Machine-learning estimates, not calculations

| Formula | Functional | Remark | Work of separation [J/m2] |
|---|---|---|---|
| Pm-3m ErMg (100) grown on Pnma Ni3B (001) | estimated r2SCAN+rVV10 | - | 4.04 |
| P4/mbm YB4 (100) grown on Fm-3m Ir2P (111) | estimated r2SCAN+rVV10 | - | 3.36 |
| P6_3/mmc Ti3AlC2 (0001) grown on P6_3/mmc K3P (10-10) | estimated r2SCAN+rVV10 | this method failed a lab check: work of separation | 0.61 |
| Ba(110) on LiCl(110) (rock salt structure) | estimated r2SCAN+rVV10 | this method failed a lab check: a work of adhesion's change between two substrates | 0.48 |
| Fm-3m Rh (111) grown on F-43m NiMnSb (110) | estimated r2SCAN+rVV10 | - | 3.83 |
| Pm-3n Mo3Ge(100) on Pm-3m TmAu(100) | estimated r2SCAN+rVV10 | - | 3.76 |
| Pnma Li3PO4(100) on R-3m Ba2PCl(10-14) | estimated r2SCAN+rVV10 | - | 0.77 |
| Cmcm HfSi2(010) on Fm-3m K2S(111) | estimated r2SCAN+rVV10 | this method failed a lab check: work of separation | 0.33 |
| Fm-3m PbS (100) grown on Immm LiC (112) | estimated r2SCAN+rVV10 | - | 0.59 |
| P6_3/mmc V2GaC (0001) grown on P2/c ScTaO4 (010) | estimated r2SCAN+rVV10 | this method failed a lab check: work of separation | 2.03 |
| Pnnm CuSe2 (101) grown on P4_2/mnm IrO2 (110) | estimated r2SCAN+rVV10 | - | 1.63 |
| Pm-3m Na3OCl (110) grown on R-3m RbDyO2 (10-14) | estimated r2SCAN+rVV10 | - | 0.71 |
| Cmcm ZrSi (001) grown on Pm-3m Ba3SnO (100) | estimated r2SCAN+rVV10 | - | 1.29 |
| P6_3/mmc TaS2 (0001) grown on Pm-3m NiAl (110) | estimated r2SCAN+rVV10 | - | 1.35 |
| Au (111) deposited on LaScO3 (100) | estimated r2SCAN+rVV10 | this method failed a lab check: a work of adhesion's change between two substrates | 0.93 |
| Pm-3n V3Ge(100) on Fm-3m Rb2S(111) | estimated r2SCAN+rVV10 | this method failed a lab check: work of separation | 0.88 |
| Fm-3m Pt (111) grown on Pm-3m PrB6 (111) | estimated r2SCAN+rVV10 | - | 3.35 |
| Pnnm CrB4(001) on R-3m Sr3P2O8(0001) | estimated r2SCAN+rVV10 | this method failed a lab check: work of separation | 1.16 |
| I4/mmm WSi2(001) on Fm-3m PbSe(100) | estimated r2SCAN+rVV10 | this method failed a lab check: work of separation | 1.6 |
| Ba (110) deposited on K-terminated KMgF3 (001) | estimated r2SCAN+rVV10 | this method failed a lab check: a work of adhesion's change between two substrates | 0.25 |
| R-3m CdCN2 (01-12) grown on Pnma GdAlO3 (100) | estimated r2SCAN+rVV10 | - | 1.62 |
| F-43m ZnTe (110) grown on P6_3mc ZnO (10-10) | estimated r2SCAN+rVV10 | - | 0.54 |
| Pt3Sn(111) on ZnO(10−10) (wurtzite structure) | estimated r2SCAN+rVV10 | this method failed a lab check: a work of adhesion's change between two substrates | 1.43 |
| Pm-3m VTc (100) grown on Pm-3m ErMg (110) | estimated r2SCAN+rVV10 | - | 3.56 |
| P6_3/mcm Sc5Ge3 (0001) grown on P-3m1 CaMg2Sb2 (0001) | estimated r2SCAN+rVV10 | this method failed a lab check: work of separation | 2.09 |
| Fm-3m HfC (100) grown on P6_3/mmc Re (0001) | estimated r2SCAN+rVV10 | - | 3.68 |
| I4/mcm Pt3Ge (112) grown on P6_3/mmc RhTe (10-10) | estimated r2SCAN+rVV10 | - | 2.14 |
| Cmcm YSi (010) grown on Immm Ti3B4 (001) | estimated r2SCAN+rVV10 | - | 1.68 |
| Fm-3m LaMg3 (100) grown on P6_3/mmc Ta3AlC2 (0001) | estimated r2SCAN+rVV10 | - | 2.56 |
| AgMg(110) on VB(111) (CrB structure) | estimated r2SCAN+rVV10 | this method has passed no lab check, and failed one on pairs that react | 2.45 |
| Pnnm FeP2(001) on P3221 SiO2(10-10) | estimated r2SCAN+rVV10 | - | 2.98 |
| P6_3/mmc Co (10-11) grown on Pm-3m Sc3InN (100) | estimated r2SCAN+rVV10 | - | 3.22 |